Within ML-r²SCAN+rVV10 with HSE06 band edges, the cubic RbBr(100)/monoclinic InTaO4(010) heterojunction is found to have a VBM of RbBr relative to InTaO4 of 0.13 eV.

F-43m ZnS(110) on P63/mmc WSe2(0001) was studied in ML-r²SCAN+rVV10 with HSE06 band edges, where its VBM of ZnS relative to WSe2 equals -1.64 eV.

the cubic KTaO3(110)/cubic CdTe(110) heterojunction was studied in ML-r²SCAN+rVV10 with HSE06 band edges, where its VBM of KTaO3 relative to CdTe equals -2.60 eV.

Within ML-r²SCAN+rVV10 with HSE06 band edges, the tetragonal CdZnTe2(100) [zincblende (110)]/orthorhombic Si2N2O(110) heterojunction is found to have a VBM of CdZnTe2 relative to Si2N2O of 1.77 eV.

Within ML-r²SCAN+rVV10 with HSE06 band edges, the orthorhombic InGaN2(110) [wurtzite (10-10)]/tetragonal Ca4Sb2O(001) heterojunction is found to have a VBM of InGaN2 relative to Ca4Sb2O of -1.60 eV.

Within ML-r²SCAN+rVV10 with HSE06 band edges, the monoclinic ZnSiO3(100)/hexagonal BaTiSi3O9(0001) heterojunction is found to have a VBM of ZnSiO3 relative to BaTiSi3O9 of -0.40 eV.

Within ML-r²SCAN+rVV10 with HSE06 band edges, the orthorhombic Rh2O3(100)/orthorhombic Ba2PdF6(100) heterojunction is found to have a VBM of Rh2O3 relative to Ba2PdF6 of 1.69 eV.

Within ML-r²SCAN+rVV10 with HSE06 band edges, Pnma GeSe(100) on Cmce LaOS(110) is found to have a VBM of GeSe relative to LaOS of -0.39 eV.

the rhombohedral GeTe(11-20)/cubic BAs(110) heterojunction was studied in ML-r²SCAN+rVV10 with HSE06 band edges, where its VBM of GeTe relative to BAs equals 0.23 eV.

the trigonal CaMg2As2(10-11)/tetragonal CdSiAs2(101) heterojunction was studied in ML-r²SCAN+rVV10 with HSE06 band edges, where its VBM of CaMg2As2 relative to CdSiAs2 equals 0.14 eV.

Within ML-r²SCAN+rVV10 with HSE06 band edges, the SiO2(001) (P4_12_12)/InSe(0001) (P6_3/mmc) heterojunction is found to have a VBM of SiO2 relative to InSe of -3.15 eV.

P63mc BeO(11-20) on P-4m2 AlGaAs2(112) [zincblende (110)] was studied in ML-r²SCAN+rVV10 with HSE06 band edges, where its VBM of BeO relative to AlGaAs2 equals -4.20 eV.